ML-r2SCAN meta-GGA predicts that orthorhombic HoAlO<sub>3</sub>(001) (remark: 4f levels left out) has a valence band maximum below the vacuum level of 6.4 eV.
ML-DFT (PBEsol) predicts that InOsO<sub>4</sub>(112) (space group I4<sub>1</sub>md) has a valence band maximum below the vacuum level of 5.8 eV.
ML-r2SCAN meta-GGA gives AuScW<sub>2</sub>O<sub>8</sub>(010) (space group P2/c) a valence band maximum below the vacuum level of 6.4 eV.
ML-r2SCAN meta-GGA gives C<sub>8</sub>H<sub>8</sub>Cl<sub>2</sub>O<sub>4</sub>S(001) (space group P-1) a valence band maximum below the vacuum level of 5.9 eV.
ML-r2SCAN+rVV10 gives the (010) surface plane of (PbF<sub>2</sub>)(Ti<sub>2</sub>O<sub>4</sub>) (space group Cm) a valence band maximum below the vacuum level of 6.7 eV.
ML-r2SCAN meta-GGA gives Cs<sub>2</sub>Ba(CO<sub>3</sub>)<sub>2</sub>(0001) (space group R-3m) a valence band maximum below the vacuum level of 3.6 eV.
ML-r2SCAN meta-GGA gives B<sub>2</sub>Se<sub>3</sub>(100) (space group I2<sub>1</sub>3) a valence band maximum below the vacuum level of 5.9 eV.
ML-r2SCAN meta-GGA predicts that GeSi<sub>2</sub>O<sub>2</sub>(201) (space group P4<sub>2</sub>/mnm) has a valence band maximum below the vacuum level of 5.2 eV.